interface of In$_{0.375}$Ga$_{0.625}$As$_{0.875}$Sb$_{0.125}$ with In$_{x}$Ga$_{1-x}$As (x = 0.375) on a (001) InP substrate
functional: ML-HSE06+SOC
remark: this method failed a lab check
conduction band offset of In$_{0.375}$Ga$_{0.625}$As with respect to In$_{0.375}$Ga$_{0.625}$As$_{0.875}$Sb$_{0.125}$: -0.02 eV

Si0.03125Ge0.96875/Si0.8125Ge0.1875 on Si(001)
functional: ML-HSE06+SOC
remark: this method failed a lab check
conduction band offset of Si$_{0.8125}$Ge$_{0.1875}$ with respect to Si$_{0.03125}$Ge$_{0.96875}$: -0.32 eV